Estimates, from a fitted model

Table. ML-estimated fundamental band gap [electronvolts].
In11Sb5S24 1.84
Na₅HoAlFeO₇ 3.03
Ag₃IS₃Se (Pmn2₁) 1.92
RbBiSe₆P₂ 1.67
InB₀.₉Bi₀.₁O₃ 4.01
NdH₁₂O₆F₃ (P2/c) 7.27
EuK2SnSe4 1.91
Cu₁₀Rh₃O₁₄Cl₄ 1.55